Estimates for ideal, clean interfaces

{"compound": "orthorhombic TaB(010) grown on cubic Ar(111)", "method": "ML-r2SCAN+rVV10", "remark": "this method failed a lab check: work of separation", "interface separation energy [J/m²]": 0.31}
{"compound": "cubic HfN(100) grown on cubic HoTe(100)", "method": "ML-r2SCAN+rVV10", "interface separation energy [J/m²]": 1.27}
{"compound": "TiAl(101)/MoN(10−11) (δ-MoN type) interface", "method": "ML-r2SCAN+rVV10", "remark": "this method has passed no lab check, and failed one on pairs that react", "work of interfacial separation per unit area [J/m²]": 3.92}
{"compound": "tetragonal Mo5Si3(100) grown on cubic Co(111)", "method": "ML-r2SCAN+rVV10", "interface separation energy [J/m²]": 4.54}
{"compound": "P-3m1 Zr5Te6(10-10) on P-3m1 Ge2As2Te5(0001)", "method": "ML-r2SCAN+rVV10", "remark": "this method failed a lab check: work of separation", "interface separation energy [J/m²]": 0.37}
{"compound": "Pm-3m CoAl(100) on P6/mmm YB2(10-10)", "method": "ML-r2SCAN+rVV10", "interface separation energy [J/m²]": 6.49}
{"compound": "tetragonal Gd2BiO2(001) grown on tetragonal FePt(100)", "method": "ML-r2SCAN+rVV10", "interface separation energy [J/m²]": 3.31}
{"compound": "Fm-3m ThN(111) on Fd-3m LaMg2(110)", "method": "ML-r2SCAN+rVV10", "interface separation energy [J/m²]": 2.32}
{"compound": "P6/mmm HfB2(0001) on P63/mmc Nb2GaC(0001)", "method": "ML-r2SCAN+rVV10", "interface separation energy [J/m²]": 7.83}
{"compound": "SnSe(100) (Pnma) grown on trigonal CaMg2Bi2(0001)", "method": "ML-r2SCAN+rVV10", "interface separation energy [J/m²]": 0.58}
{"compound": "cubic LaPt2(111) grown on cubic Rh(111)", "method": "ML-r2SCAN+rVV10", "interface separation energy [J/m²]": 3.83}
{"compound": "cubic HfRu(111) grown on cubic HfN(100)", "method": "ML-r2SCAN+rVV10", "interface separation energy [J/m²]": 3.36}
{"compound": "rhombohedral B(01-12) grown on rhombohedral Al2O3(01-12)", "method": "ML-r2SCAN+rVV10", "interface separation energy [J/m²]": 2.71}
{"compound": "cubic HfRu(111) grown on cubic CoSi2(111)", "method": "ML-r2SCAN+rVV10", "interface separation energy [J/m²]": 4.23}
{"compound": "cubic NdZn(111) grown on cubic NdCd(111)", "method": "ML-r2SCAN+rVV10", "interface separation energy [J/m²]": 2.8}
{"compound": "Fd-3m LiZn(110) on Pm-3m PdCu3(100)", "method": "ML-r2SCAN+rVV10", "interface separation energy [J/m²]": 3.03}
{"compound": "tetragonal Ta2B(211) grown on cubic Cr(110)", "method": "ML-r2SCAN+rVV10", "interface separation energy [J/m²]": 4.69}
{"compound": "tetragonal Y2BiO2(101) grown on cubic CaF2(111)", "method": "ML-r2SCAN+rVV10", "remark": "this method failed a lab check: work of separation", "interface separation energy [J/m²]": 0.87}
{"compound": "cubic YNi2(111) grown on trigonal TiS2(0001)", "method": "ML-r2SCAN+rVV10", "remark": "this method failed a lab check: work of separation", "interface separation energy [J/m²]": 2.55}
{"compound": "tetragonal Nb5Se4(110) grown on cubic Fe(111)", "method": "ML-r2SCAN+rVV10", "interface separation energy [J/m²]": 2.12}
{"compound": "I41/amd Sn(101) on P21/c Bi2O3(010)", "method": "ML-r2SCAN+rVV10", "remark": "this method failed a lab check: work of separation", "interface separation energy [J/m²]": 0.55}
{"compound": "orthorhombic IrSi(101) grown on rhombohedral AgScO2(0001)", "method": "ML-r2SCAN+rVV10", "remark": "this method failed a lab check: work of separation", "interface separation energy [J/m²]": 2.02}
{"compound": "Pnma Ir3Si4(100) on P-3m1 MgBe2N2(10-11)", "method": "ML-r2SCAN+rVV10", "remark": "this method failed a lab check: work of separation", "interface separation energy [J/m²]": 1.08}
{"compound": "P63/mmc Ti3Al(0001) on P-6m2 GaSe(0001)", "method": "ML-r2SCAN+rVV10", "remark": "this method failed a lab check: work of separation", "interface separation energy [J/m²]": 1.24}